triclinic K3SbH2 (P-1) was studied in ML-r2SCAN, where its Young's modulus equals 16.3 GPa.

Within ML-r2SCAN+U, tetragonal Li6MnO4 (P4_2/nmc) (at 300 kelvin) is found to have a median speed (heat carriers) of 4.41 km/s.